Machine-learning estimates, not calculations

A magnesium atom occupying a carbon site paired with an extra, interstitial lithium atom in 4H-SiC was studied in surrogate HSE06 (remark: shallow levels aren't counted), where its 0/-1 level, VBM-referenced equals 1.48 eV.
The Al-on-Hf substitution as a nearest neighbour of one Lu atom in place of a host Hf atom in polar orthorhombic HfO2 was studied in surrogate HSE06, where its pair binding energy at total charge +1 equals 1.28 eV.
Substitutional C on the Zr sublattice next to Cl substituting for O in monoclinic ZrO2 was studied in ML-predicted HSE06 (remark: shallow levels aren't counted), where its transition level for -1/-3 relative to the VBM equals 4.44 eV.